Machine-learning estimates, not calculations

formula & symmetry & system & method & remark & result \\
\hline
SiGe, ordered as zinc blende (the real alloy is random) & - & Re on the Si sublattice as a nearest neighbour of an interstitial F atom & ML-predicted HSE06 & - & binding energy (positive if they attract) (between neutral defects) 1.3 eV \\
fluorite CeO2 & - & Lu_Ce-Si_Ce pair & ML-estimated HSE06 & shallow levels aren't counted & +1/0 level, VBM-referenced 0.86 eV \\
zinc-blende GaP & F-43m & In on Ga's site next to interstitial K & surrogate HSE06 & - & binding energy (positive if they attract) (Fermi level at the valence band's top) 0.08 eV \\
ZnTe & - & Zr(i) carrying total charge +2, zinc-blende & ML-r2SCAN & - & long-range migration barrier 1.5 eV \\
monoclinic ZrO2 & - & complex of scandium on the zirconium site and a vacancy on the zirconium site & estimated HSE06 & - & binding energy (positive if they attract) (Sc_Zr(-1) + v_Zr(-1) → Sc_Zr–v_Zr(-2)) 0.04 eV \\
cubic Sc2O3 & Ia-3 & Si in place of one Sc atom beside In replacing a Sc atom & ML-predicted HSE06 & shallow levels aren't counted & transition level below conduction band (+1/-1) 0.76 eV \\
BN & F-43m & Cr migration by the interstitial mechanism, zinc-blende, charge +3 & ML-estimated HSE06 & - & migration barrier 2.55 eV \\
HfO2 & Pca21 & nearest-neighbour configuration of Ag on the Hf sublattice and substitutional Sc on the Hf site & surrogate HSE06 & - & binding energy evaluated at the conduction band's bottom -0.35 eV \\
4H-SiC & P63mc & Se on C's site next to W on Si's site & surrogate HSE06 & - & binding energy of the pair in charge state +3 -0.52 eV \\
wurtzite AlN & - & La on Al's site next to Sn on Al's site & estimated HSE06 & - & neutral binding energy 0.22 eV \\
SnO & P4/nmm & N migration by the interstitial mechanism, tetragonal, charge +1 & ML-predicted r2SCAN & - & diffusion barrier 1.27 eV \\
Si2N2O & Cmc21 & interstitial Pd diffusion, orthorhombic, charge +2 & ML-predicted HSE06 & - & long-range migration barrier 0.59 eV \\